| formula | symmetry | case | theory | surface energy σ [J m⁻²] |
|---|---|---|---|---|
| germanium disulfide | P-3m1 | (01-13)-oriented surface | ML-vdW-DF3-opt2 | 0.24 |
| Ni2Nb5As | I4/mcm | (111)-oriented surface | ML-DFT (r2SCAN) | 2.34 |
| BaCu2NbSe4 | P-42m | (101) surface | ML-DFT (r2SCAN) | 0.30 |
| (I2)(AsF6) | C2/m | (110) surface | ML-r2SCAN+rVV10 | 0.16 |
| Al7VO12 | R3 | (2-1-16) surface | ML-r2SCAN+U | 1.92 |
| NaCs5Br6 | C2/m | (10-1)-oriented surface | ML-r2SCAN+rVV10 | 0.20 |
| RuCo3 | Pm-3m | (110)-oriented surface | ML-DFT (r2SCAN) | 2.52 |
| DyZnB4 | Pbam | (010) surface | ML-DFT (r2SCAN) | 2.19 |
| TaCaO3 | Pnma | (121)-oriented surface | ML-DFT-PBEsol | 1.28 |
| NbTiAs | Pnma | (101)-oriented surface | ML-r2SCAN+rVV10 | 2.14 |
| Pa2FeS6 | P21/c | (100)-oriented surface | ML-DFT (r2SCAN) | 0.52 |
| Rh3Pd2Sn5Ti10 | P-1 | (110)-oriented surface | ML-DFT (r2SCAN) | 1.52 |
| SnBeCs2Te4 | Fddd | (001)-oriented surface | ML-r2SCAN+rVV10 | 0.17 |
| NiPd6Ta | P4/mmm | (113)-oriented surface | ML-DFT (r2SCAN) | 1.83 |
| TaHfLuN4 | P21/c | (100)-oriented surface | ML-DFT (r2SCAN) | 1.60 |
| Ir5Pt | C2/m | (001)-oriented surface | ML-DFT (r2SCAN) | 2.54 |